ML estimates for real and hypothetical materials (not first-principles results).

When the erbium indium telluride Er2InTe in P6_3/mmc is calculated with ML-r2SCAN, the bulk elastic modulus is 60 GPa.
We ran ML-r2SCAN+rVV10 on BiLa3B3H12N5 in Cmcm and found that its bulk elastic modulus is 38.0 GPa.
When SrBi12Ga10ZrSe36 in P1 is calculated with ML-r2SCAN, the bulk elastic modulus is 23.8 GPa.
When the yttrium zinc carbide Y3ZnC3 in Pmma is calculated with ML-r2SCAN, the bulk elastic modulus is 89 GPa.
We ran ML-r2SCAN on Sr3Pt2Au intermetallic in Cmmm and found that its bulk elastic modulus is 55 GPa.
When Cu5MoO4 in Pmmm is calculated with ML-r2SCAN, the bulk elastic modulus is 128 GPa.
We ran ML-r2SCAN on the calcium zirconium niobium oxide CaZr20Nb6O27 in R-3m and found that its bulk elastic modulus is 205 GPa.
When CaY3Pt2 in Pmc21 is calculated with ML-r2SCAN, the bulk elastic modulus is 67 GPa.